Estimated by a model fitted to DFT

Q: What does ML-HSE06 give for a nearest-neighbor pair of a Si atom occupying an Al site and Cd replacing an Al atom in corundum (Al2O3) (remark: shallow levels aren't counted)?
A: The ε(0/-2) above the valence band maximum is 7.32 eV.

Q: What does ML-HSE06 give for a Cu_i interstitial beside substitutional Al on the Mg sublattice in MgO (space group Fm-3m) (remark: shallow levels aren't counted)?
A: The +2/0 charge-state transition energy above the VBM is 5.28 eV.

Q: What does estimated HSE06 give for a Li_i interstitial beside interstitial H in hexagonal GaN (remark: shallow levels aren't counted)?
A: The +2/0 level, VBM-referenced is 2.21 eV.

Q: What does surrogate HSE06 give for the Hf_Zn-Ti_Zn complex in zinc-blende ZnS (remark: shallow levels aren't counted)?
A: The transition level above valence band (+4/+3) is 0.45 eV.

Q: What does estimated HSE06 give for an extra N atom between lattice sites adjacent to As substituting for Ge in diamond-cubic Ge (space group Fd-3m) (remark: shallow levels aren't counted)?
A: The +1/0 level relative to the VBM is 0.07 eV.

Q: What does ML-estimated HSE06 give for a complex of the Ca_Hf substitutional defect and Sc at a site normally held by Hf at nearest-neighbour separation in ferroelectric orthorhombic HfO2 (remark: shallow levels aren't counted)?
A: The 0/-1 thermodynamic level (from VBM) is 0.96 eV.

Q: What does ML-predicted HSE06 give for the Sn_Al-Sr_Al pair in wurtzite AlN (remark: shallow levels aren't counted)?
A: The position of the +2/+1 level above the VBM is 0.34 eV.

Task: estimate the ML-predicted HSE06 result for I occupying one S site immediately neighbouring an interstitial Mn atom in 2H-WS2 (space group P63/mmc) (remark: shallow levels aren't counted).
Answer: E(+3/+2) − E_VBM 0.11 eV

Q: What does ML-predicted HSE06 give for the Re_In substitutional defect adjacent to the Zr_In substitutional defect in cubic In2O3 (remark: shallow levels aren't counted)?
A: The +4/+3 ionization level above the VBM is 1.58 eV.

Q: What does ML-estimated HSE06 give for interstitial Co beside substitutional Sc on the Mo sublattice in 2H-MoS2 (space group P63/mmc) (remark: shallow levels aren't counted)?
A: The transition level above valence band (0/-1) is 0.22 eV.

Task: estimate the ML-predicted HSE06 result for Zn on Hf's site next to interstitial Fe in Hf0.5Zr0.5O2 in hafnia's polar orthorhombic form, with Hf and Zr in alternate (001) planes (remark: shallow levels aren't counted).
Answer: +2/+1 level relative to the VBM 1.31 eV

Task: estimate the surrogate HSE06 result for the nearest-neighbour pair of an extra Mn atom between lattice sites and O substituting for N in hexagonal BN (remark: shallow levels aren't counted).
Answer: +1/0 charge-state transition energy above the VBM 3.75 eV

Q: What does surrogate HSE06 give for a complex of a Cl_As substitution and an extra, interstitial Ni atom in zinc-blende GaAs (remark: shallow levels aren't counted)?
A: The +2/0 thermodynamic level (from VBM) is 0.89 eV.

Q: What does estimated HSE06 give for N on As's site next to N on As's site in cubic BAs (space group F-43m) (remark: shallow levels aren't counted)?
A: The transition level above valence band (-1/-2) is 1.69 eV.

Q: What does surrogate HSE06 give for the 1NN complex of Sn on the W sublattice with the Se interstitial in 2H-WSe2 (remark: shallow levels aren't counted)?
A: The 0/-1 ionization level above the VBM is 0.33 eV.

Task: estimate the estimated HSE06 result for a complex of the Y_Zn substitutional defect and the H interstitial at nearest-neighbour separation in wurtzite ZnO (remark: shallow levels aren't counted).
Answer: thermodynamic charge transition level (+2/0) from the valence band 2.45 eV